Machine-learning estimates, not calculations

{"compound": "Fd-3m LaRh2(111) on Fm-3m Co2FeAl(111)", "method": "surrogate r²SCAN+rVV10", "work of separation [J/m2]": 3.19}
{"compound": "tungsten mononitride (0001) on hexagonal boron nitride (0001)", "method": "surrogate r²SCAN+rVV10", "remark": "this method failed a lab check: work of separation", "work of separation [J/m2]": 0.8}
{"compound": "P63/mmc Ta2AlC(0001) on Fd-3m SrPd2(100)", "method": "surrogate r²SCAN+rVV10", "work of separation [J/m2]": 3.38}
{"compound": "SrMg(100) on dititanium nitride (110)", "method": "surrogate r²SCAN+rVV10", "work of separation [J/m2]": 2.2}